Crystal & Symmetry & Theory & Universal anisotropy factor A$_{U}$ \\
\hline
Al5 As5 La6 Se2 Y6 & P1, no. 1 & ML-r2SCAN+rVV10 & 0.4 \\